# Properties predicted by machine learning for materials that may not exist

Crystal  Space group  Case  Method  Remark  Result
BaSr2V2O8  R-3, #148  -  ML-DFT-r2SCAN  -  shear modulus 38.5 GPa
(110) LiCrO2 surface  Pna2_1, #33  from the bulk band edges  ML-DFT-HSE06  -  ionization potential 5.64 eV
MnH2CPO6  C2/m  neutral H vacancy, H-rich  ML-r²SCAN+U  -  E_f 2.25 eV
PdPt5  C2/m  (40-1) surface  ML-RPBE  -  ΔE_ads(CO) at the RPBE level -1.61 eV
Fr5Rb2AgBi2Sb4  P3m1, #156  temperature: 300  ML-r²SCAN+rVV10  -  lattice contribution to the thermal conductivity at 300 K (directional average, single isotope per element, r2SCAN + BTE) 0.294 W/mK
RhNi9Sn2  P4/mmm, #123  -  ML-DFT-r2SCAN  -  predicted band gap 0.00 eV
TlGaSeS2  R3m  -  ML-DFT-HSE06  -  predicted band gap 1.00 eV
Sn solute in hcp Co at 450 K  -  -  ML-DFT-r2SCAN  -  grain-boundary segregation free energy ΔG_seg -0.58 eV
P-3m1 BaMg2Bi2(0001)/R-3m B(10-11) heterostructure  -  -  ML-r²SCAN+rVV10 with HSE06 band edges  -  valence band offset E_v(BaMg2Bi2) − E_v(B) 0.29 eV
bilayer Bi2NbO5(OH)  -  -  ML-r²SCAN+rVV10  this method failed a lab check  work of adhesion (W_ad) 0.499 J/m^2
Cu3AlO3  R-3c  (01-12) surface  ML-r²SCAN+U  -  ionization potential 5.00 eV
Cd2GeP2Se  I-4m2, #119  -  ML-DFT-r2SCAN  -  predicted band gap 0.33 eV